However they are worded, all statements below give machine-learned estimates of the named method's results, not calculations or measurements. Some random noise has been added.

With estimated HSE06, the association energy (energy released on pairing, with all species neutral) for the Cr_i defect and Ni on the Zn sublattice in adjacent positions in the zinc-blende ZnSe lattice is 2.3 eV.
When Sn(100) in contact with C49-type HfSi2(111) across an interface containing 6.1e14 atoms/cm² of Ti (remark: this method has passed no lab check, and failed one on pairs that react) is treated with estimated r2SCAN+rVV10, the relaxed work of separation is 2.7 J/m².
Note on a film of Mo(110) on rock salt-type NbC(001) with B at 3/4 monolayer coverage at the interface (remark: this method has passed no lab check, and failed one on pairs that react): relaxed separation work with estimated r2SCAN+rVV10 is 3.8 J/m².
For a system consisting of interstitial Zr next to the Pd interstitial in zinc-blende ZnSe, the estimated HSE06 binding energy (cost of moving the two defects far apart, all species neutral) is about 1.6 eV.
Estimated HSE06 predicts the interstitial detachment energy (cost of moving the added interstitial far from the cluster, all species neutral) for an interstitial Pt atom added to a dopant-vacancy complex of composition Te4V in Ge to be about 1.2 eV.
Evaluating the defect-pair binding energy (all species neutral, positive for attraction) for a complex of a substitutional Nb atom and P on a host lattice site at nearest-neighbour separation in germanium with estimated HSE06 gives 1.4 eV.
For the association energy (energy released on pairing, with all species neutral) of germanium containing interstitial Cu and an interstitial F atom as nearest neighbours, estimated HSE06 yields 0.8 eV.
As for Mg at a site normally held by Ge at the interface of Ni3Si on Ge(111) (remark: an idealized interface), the segregation energy (energy change on moving the dopant from inside the semiconductor to its most stable interface site) with estimated r2SCAN comes out at -1.16 eV.
Estimated r2SCAN+rVV10 work of separation (relaxed, with the impurity staying on whichever surface gives the lower energy) for Pd(001) on M′-fergusonite-type YTaO4(010) with 1/4 ML of C where the two meet (remark: this method failed a lab check: a work of adhesion's change between two substrates): 0.9 J/m2.
Density functional theory with estimated r2SCAN puts the work of separation (relaxed separated slabs minus the joined interface, per unit area, with the impurity on its preferred side) for the Rh(001)-on-HfO2(-111) (baddeleyite structure) interface carrying 1 ML of H (remark: not checked against measurements) at 0.3 J/m2.
The table lists the estimated HSE06 defect-pair binding energy (all species neutral, positive for attraction) for the first-neighbour pair formed by a single Cl interstitial and a single Bi atom replacing O in BeO as 0.65 eV.
The short answer is that the estimated r2SCAN work of adhesion (energy per area to part the interface into relaxed surfaces, leaving the impurity where the energy is lower) for the In(101)/β-YF3-type YF3(111) interface with P at 0.38 monolayer coverage (remark: not checked against measurements) is 0.4 J/m².
Evaluating the pair binding strength (energy by which the neutral pair lies below its separate neutral constituents) for the Zn interstitial and the Ni interstitial in adjacent positions in the SiGe, ordered as zinc blende (the real alloy is random) lattice with estimated HSE06 gives about 0.96 eV.
The estimated HSE06 result for the pair binding strength (energy by which the neutral pair lies below its separate neutral constituents) of the 1NN complex of Sb at a site normally held by S with one As atom in place of a host S atom in bulk 2H-MoS2 is 0.5 eV.
The estimated r2SCAN value of the segregation energy (negative when the best interface site is more stable than a site inside the semiconductor) for Co at an interstitial site at the Si(001) face beneath a layer of NbCo2Ga (relaxed from COD 1524143) (remark: an idealized interface) is -2.2 eV.
In estimated HSE06, the neutral-pair binding energy (positive when the pair is more stable than its separate neutral parts) associated with one Cu atom in an interstitial position in the first coordination shell of Ta at a site normally held by In in In2O3 (Ia-3) is -0.24 eV.
Our estimated HSE06 estimate of the total binding energy for a complex of one vacancy and two In and two Se on adjoining lattice sites in Si (Fd-3m) (remark: all defects neutral) is 8.24 eV.
